ML-r2SCAN+rVV10 predicts that Be₂ZnBi₄Te₅S₄ (space group #13) has a predicted E_g^dir of 0.93 eV. ML-HSE06 predicts that Li₃Al₃SiTe₄Se₄ (space group #3) has a predicted E_g^dir of 2.91 eV. ML-r2SCAN+rVV10 predicts that AgZn2GaS4 (space group Pmn21) has a predicted E_g^dir of 2.11 eV. ML-HSE06 predicts that K₂Rb₃Ba₆TlCl₂₀ (space group #109) has a predicted E_g^dir of 3.15 eV. ML-r²SCAN predicts that Sr₂LuO₃Cl (space group #129) has a predicted E_g^dir of 4.23 eV. ML-HSE06 gives V₂Se₃F (space group #58) a predicted E_g^dir of 0.94 eV. ML-HSE06 gives Sr₃Al₂As₄ (strontium aluminum arsenide) (space group #15) a predicted E_g^dir of 1.81 eV. ML-r2SCAN+U gives Ca6Ni5O15 (space group P21) a predicted E_g^dir of 1.13 eV. ML-r2SCAN+U gives Mg₃GaO₆ (magnesium gallium oxide) (space group #73) a predicted E_g^dir of 0.86 eV. ML-HSE06 gives KRb(SH)(SeH) (space group Pm) a predicted E_g^dir of 3.99 eV. ML-HSE06+D3 gives P4O7S (space group P21/c) a predicted E_g^dir of 5.37 eV. ML-r²SCAN gives Y₂SnSe₅ (yttrium tin selenide) (space group #2) a predicted E_g^dir of 0.99 eV. ML-r2SCAN+U predicts that InAl₂GaO₆ (indium aluminum gallium oxide) (space group #155) has a predicted E_g^dir of 3.81 eV. ML-HSE06 predicts that Ca₃SnSi₂O₉ (space group #14) has a predicted E_g^dir of 5.63 eV. ML-HSEsol predicts that AgHCoO4 (space group Pna21) has a predicted E_g^dir of 1.51 eV. ML-r2SCAN+rVV10 gives SrCaMgSbAs (space group Cmc21) a predicted E_g^dir of 1.31 eV.